Learned estimates of DFT results for real and hypothetical materials

Within ML-r2SCANh, Si22B24C4N9 (R3m) is found to have a predicted band gap of 0.55 eV.
the junction between InAlP (In content 87.5%) and Al0.5Ga0.5As0.375Sb0.625 on InP(001) was studied in ML-HSE06 + spin-orbit coupling (remark: this method failed a lab check), where its hole barrier from the first layer into the second equals -0.81 eV.